{"formula": "H₁₂C₈SN₃", "sg": "P1", "xc": "ML-r²SCAN+rVV10", "bulk modulus K [GPa]": 11.8}
{"formula": "a-Ta₀.₆Dy₀.₄O₂.₁ on 1L-WSe₂", "xc": "ML-r²SCAN with hybrid band edges", "remark": "a learned potential made the glass; this method failed a lab check; 4f levels left out", "ΔE_c (insulator relative to the semiconductor) [eV]": 1.12}
{"formula": "O₈Sc₂TaV", "sg": "I4̄m2", "case": "(310) slab", "xc": "ML-r²SCAN", "surface energy σ [J/m^2]": 0.83}
{"formula": "hexagonal PtSb(101̄0)/tetragonal MgF₂(100)", "xc": "ML-r²SCAN+rVV10", "remark": "this method failed a lab check", "work of interfacial separation [J/m^2]": 0.24}
{"formula": "AgF₆Ir", "sg": "C2/m", "xc": "ML-r²SCAN", "estimated electronic band gap [eV]": 0.27}
{"formula": "Pm-3m NdHg(100) on Fm-3m CaS(100)", "xc": "ML-r²SCAN+rVV10 with HSE06 band edges", "remark": "this method failed a lab check; 4f levels left out", "n-type barrier height [eV]": 0.22}
{"formula": "AgNi(ThO3)2", "sg": "C2/c", "case": "(22-1) surface, from the bulk band edges", "xc": "ML-r²SCAN+U", "E_vac − E_VBM [eV]": 5.56}
{"formula": "a-ZrO₂ covered by Y₃Rh", "xc": "ML-r²SCAN", "remark": "a learned potential made the glass", "unrelaxed work of adhesion [J/m^2]": 4.15}
{"formula": "rhombohedral SnSb₂Te₄(0001) on a cubic Si(100) substrate", "xc": "ML-r²SCAN+rVV10 with HSE06 band edges", "ΔE_v (film relative to the substrate) [eV]": 0.45}
{"formula": "glassy La₂O₃-SiO₂ (35.1 mol% La₂O₃, balance SiO₂)", "xc": "ML-r²SCAN", "remark": "a learned potential made the glass", "static relative permittivity": 14.6}
{"formula": "Co₅Pt₂Si₂Zn", "sg": "P4/mbm", "xc": "ML-r²SCAN", "estimated electronic band gap [eV]": 0.00}
{"formula": "P₂Pd₅Zn₂", "sg": "C2/m", "xc": "ML-HSE", "estimated electronic band gap [eV]": 0.00}